Surrogate-model predictions

Compound & Space group & Case & Method & Remark & Result \\
\hline
HfZrO4 & Pc & complex of Y at a site normally held by Hf and Ba at a site normally held by Zr at nearest-neighbour separation, an ordered alloy & ML-HSE06 & shallow levels aren't counted & transition level above valence band (0/-1) 0.87 eV \\
wurtzite AlN & - & substitutional arsenic on the aluminum sublattice next to lithium on the aluminum site & surrogate HSE06 & shallow levels aren't counted & transition level above valence band (0/-2) 4.16 eV \\